Surrogate-model predictions

A nearest-neighbor Fe_C–Vac_Si pair in 4H-CSi was studied in ML-DFT-HSE06, where its binding energy (> 0 is attractive) for EF = Ev + Eg/2 equals 5.18 eV.
Within estimated DFT-HSE06, interstitial H next to interstitial Si in diamond cubic Si (Fd-3m) is found to have a binding energy (> 0 is attractive) for neutral pair from neutral constituents of 2.33 eV.